Machine-learning estimates, not calculations

{"compound": "Hf(10-10)/SrIn2O4(101) interface", "method": "estimated r²SCAN+rVV10", "remark": "this method failed a lab check: work of separation", "work of separation [J/m²]": 3.56}
{"compound": "Cmc21 WP2(010) on Fm-3m NbC(100)", "method": "estimated r²SCAN+rVV10", "work of separation [J/m²]": 1.35}
{"compound": "PdCu3(100)/YNbO4(010) interface", "method": "estimated r²SCAN+rVV10", "remark": "this method failed a lab check: work of separation", "work of separation [J/m²]": 1.01}
{"compound": "Mg(0001) on SrO-ended SrTiO3(001) (cubic perovskite structure)", "method": "estimated r²SCAN+rVV10", "remark": "this method failed a lab check: a work of adhesion's change between two substrates", "work of separation [J/m²]": 0.68}
{"compound": "Fe2B(101)/V3Ge(111) interface", "method": "estimated r²SCAN+rVV10", "work of separation [J/m²]": 4.51}
{"compound": "Tc(0001)/ZrB12(111) interface", "method": "estimated r²SCAN+rVV10", "work of separation [J/m²]": 6.14}
{"compound": "I-42d ZnGeAs2(101) on Pnnm OsAs2(010)", "method": "estimated r²SCAN+rVV10", "work of separation [J/m²]": 0.95}
{"compound": "MoSi2(101)/TiTe2(0001) interface", "method": "estimated r²SCAN+rVV10", "work of separation [J/m²]": 0.76}
{"compound": "Au(110)/SrH2(001) interface", "method": "estimated r²SCAN+rVV10", "remark": "this method failed a lab check: work of separation", "work of separation [J/m²]": 1.38}
{"compound": "cubic CsPbBr3(110)/BeTe(110) interface", "method": "estimated r²SCAN+rVV10", "work of separation [J/m²]": 0.41}
{"compound": "Fm-3m Cu(100) on Pnma GeS(100)", "method": "estimated r²SCAN+rVV10", "remark": "this method failed a lab check: work of separation", "work of separation [J/m²]": 1.3}
{"compound": "P21/m ZrTe3(001) on P6/mmm ThIr5(11-21)", "method": "estimated r²SCAN+rVV10", "work of separation [J/m²]": 2.18}
{"compound": "Fm-3m ScSb(100) on P4/mmm TaRu(101)", "method": "estimated r²SCAN+rVV10", "work of separation [J/m²]": 2.43}
{"compound": "Tl(0001)/Ti(10-10) interface", "method": "estimated r²SCAN+rVV10", "work of separation [J/m²]": 2.19}
{"compound": "NiGe(001)/Fe3Al2Si4(010) interface", "method": "estimated r²SCAN+rVV10", "work of separation [J/m²]": 2.93}
{"compound": "Pna21 ZnCl2(100) on Fm-3m NaI(100)", "method": "estimated r²SCAN+rVV10", "work of separation [J/m²]": 0.36}
{"compound": "Ti9Se2(100)/Be(10-10) interface", "method": "estimated r²SCAN+rVV10", "work of separation [J/m²]": 4}
{"compound": "Pt2Si3(10-10)/V(100) interface", "method": "estimated r²SCAN+rVV10", "work of separation [J/m²]": 4.2}
{"compound": "P4/nmm NdSF(001) on I-4 ZnGa2Se4(100)", "method": "estimated r²SCAN+rVV10", "work of separation [J/m²]": 0.34}
{"compound": "P6/mmm ScB2(10-11) on Fd-3m TiW(100) [bcc (100)]", "method": "estimated r²SCAN+rVV10", "work of separation [J/m²]": 3.7}
{"compound": "Pb(111)/Ta2C(01−11) stack", "method": "estimated r²SCAN+rVV10", "remark": "this method has passed no lab check, and failed one on pairs that react", "work of separation [J/m²]": 1.84}
{"compound": "Al(111)/NdMg2(111) interface", "method": "estimated r²SCAN+rVV10", "work of separation [J/m²]": 2.05}
{"compound": "AlO2H(100)/RuAs2(010) interface", "method": "estimated r²SCAN+rVV10", "work of separation [J/m²]": 0.27}
{"compound": "Pm-3m Cu3Au(100) on Pm-3m NdZn(100)", "method": "estimated r²SCAN+rVV10", "work of separation [J/m²]": 3.18}
{"compound": "Ni(111)/WB(112) stack", "method": "estimated r²SCAN+rVV10", "remark": "this method has passed no lab check, and failed one on pairs that react", "work of separation [J/m²]": 4.49}
{"compound": "Ta2Ni(211)/HoRh(110) interface", "method": "estimated r²SCAN+rVV10", "work of separation [J/m²]": 3.7}
{"compound": "Ir3Si(101)/HoMg(100) interface", "method": "estimated r²SCAN+rVV10", "work of separation [J/m²]": 4.27}
{"compound": "Cu(100)/MoC(11-20) interface", "method": "estimated r²SCAN+rVV10", "work of separation [J/m²]": 3.36}
{"compound": "NbIr(110)/Ti2GaC(0001) interface", "method": "estimated r²SCAN+rVV10", "work of separation [J/m²]": 5.08}
{"compound": "CoAl(110)/NiGe(011) stack", "method": "estimated r²SCAN+rVV10", "remark": "this method has passed no lab check, and failed one on pairs that react", "work of separation [J/m²]": 2.65}
{"compound": "BaCeO3(010)/MgO(100) interface", "method": "estimated r²SCAN+rVV10", "work of separation [J/m²]": 0.68}
{"compound": "Pd(111)/Ta-terminated tungsten carbide-type TaN(10−12) stack", "method": "estimated r²SCAN+rVV10", "remark": "this method has passed no lab check, and failed one on pairs that react", "work of separation [J/m²]": 4.86}